crystal; space group; method; R at λ = 550 nm [%]
monoclinic BaSrMn6In18; C2/m; ML-r²SCAN; 66.3
orthorhombic Ta3Ag; Cmmm; ML-r²SCAN; 58.4
tetragonal TiPdPt6; P4/mmm; ML-r²SCAN; 68.9
GeBi7PtRh7; P-6; ML-r²SCAN; 54.2
orthorhombic NaLa3S4; Cmmm; ML-r2SCAN+rVV10; 9.0
Ca2RuO4; I4/mmm; ML-r²SCAN; 16.8
monoclinic Sr3AlSb; C2/m; ML-r2SCAN+rVV10; 37.4
hexagonal Ra5La4Mg2FeIr4; P-6m2; ML-r²SCAN; 45.6
tetragonal Sr2Al7Zn; P-4m2; ML-r²SCAN; 60.8
Mo6MgBi2; P-62m; ML-r²SCAN; 54.8
orthorhombic Ba6AgZn5; Cmmm; ML-r²SCAN; 55.4
hexagonal Y3Sb3Co2Ag; P-62m; ML-r²SCAN; 44.8
tetragonal V2Pd2SnSi; P4mm; ML-r²SCAN; 52.0
orthorhombic Y3LaPd2; Pmc2_1; ML-r²SCAN; 52.6
YZr2Zn6; P6/mmm; ML-r²SCAN; 47.8
rhombohedral CaLa2YSi4; R-3m; ML-r²SCAN; 46.2